Values estimated by a neural network for known or invented materials (not calculations).

* GaSb/In$_{0.3125}$Ga$_{0.6875}$As$_{0.1875}$Sb$_{0.8125}$ heterostructure, (001) orientation, at the in-plane lattice constant of InAs: ML-HSE06 + spin-orbit coupling (remark: this method failed a lab check) conduction-band offset (second layer minus the first layer) -0.32 eV
* Ba₂HfTaS₆ (space group R3̄m), (112̄6) surface plane: ML-rev-vdW-DF2 work function Φ 4.01 eV
* ScTi in contact with a-Al$_2$O$_3$, interfacial oxygen 2 nm⁻²: ML-r²SCAN (remark: a learned potential made the glass; this method failed a lab check) WF_eff 3.42 eV
* NaIn$_3$TeSe$_2$S (space group I$\bar{4}$2m): ML-r²SCAN static dielectric constant ε$_0$ 11.0
* LaAl$_{0.25}$Sc$_{0.75}$O$_3$/Ba$_{0.5}$Ca$_{0.5}$SnO$_3$ heterostructure, (001) orientation, at the in-plane lattice constant of PrScO$_3$: an ML model of a dielectric-dependent hybrid + spin-orbit coupling (remark: this method failed a lab check) conduction-band offset (second layer minus the first layer) -2.96 eV
* lithium telluride Li$_2$Te$_3$ (space group C2/c): ML-r2SCAN and r2SCAN+rVV10 static dielectric constant ε$_0$ 40.4
* a-Te$_{0.61}$Ge$_{0.21}$Si$_{0.18}$: ML-r2SCAN+rVV10 (remark: a learned potential made the glass) formation energy E$_f$ 0.05 eV atom⁻¹
* Y3RuPt2 (space group Cmmm): ML-r²SCAN Drude plasma energy ħΩ_p 4.95 eV
* sodium thorium thallium fluoride NaThTlF$_6$ (space group P$\bar{6}$2m): ML-r²SCAN high-frequency relative permittivity 2.67
* CaPb$_4$SeS$_4$ (space group I4/m): ML-r2SCAN+rVV10 estimated band gap E$_g$ 1.32 eV
* SnPO$_3$F (space group P2$_1$/c): ML-r2SCAN+rVV10 bulk modulus K 25.9 GPa
* rubidium lead chloride Rb$_2$PbCl$_6$ (space group Fm$\bar{3}$m): ML-r2SCAN+rVV10 E$_{form}$ -1.62 eV atom⁻¹
* YAu$_4$ intermetallic (space group I4/m): ML-PBEsol + spin-orbit coupling electrical resistivity at 300 K 12.8 μΩ-cm
* cubic ZrB$_{12}$ (100) covered by rhombohedral Sb$_2$Te$_3$ (0001): ML-r2SCAN+rVV10 (remark: this method failed a lab check) work of interfacial separation 0.94 J/m2
* a-Si$_{0.47}$Hf$_{0.4}$B$_{0.13}$O$_x$: ML-r2SCAN+rVV10 (remark: a learned potential made the glass) gravimetric density 4.86 g/cm³
* Ru(0001) on LaAlO3(10−10) (rhombohedral perovskite structure): ML-r2SCAN+rVV10 with HSE06 band edges electron barrier height 2.08 eV